Rough figures, taken from calculations and perturbed at random

approximate r2SCAN run on zircon, ZrSiO4, Cu interstitial in the +1 charge state finished: migration enthalpy (along [0 0 1]) = 0.55 eV
approximate HSE06 run on Ge, N_Ge bound to a nearest-neighbour Ge vacancy in charge state -2, diamond-cubic, unpaired electrons: 1 (remark: The search reached its limit of time before it had tried every likely hop, so a lower path is likelier than usual; r2SCAN's barrier changed by +0.30 eV from the smaller supercell to the larger, so it may not be converged in the cell's size; At the lowest form or the saddle a carrier is only weakly bound, and spreads over much of the supercell) finished: activation energy for migration (in all three dimensions) = 2.32 eV
approximate r2SCAN run on diamond, interstitial Ag atom in the +1 charge state finished: activation energy for migration (in all three dimensions) = 4.51 eV
approximate r2SCAN run on Al2O3, +1 state of Fe_i, θ-phase, unpaired electrons: 3 finished: energy barrier for diffusion (excluding formation) (along [0 1 0]) = 0.4 eV